# Neural-network predictions for possibly hypothetical materials

crystal	symmetry	case	method	electron work function [eV]
Fe3YPd2	C2/m	(100)-oriented surface	ML-r2SCAN	3.76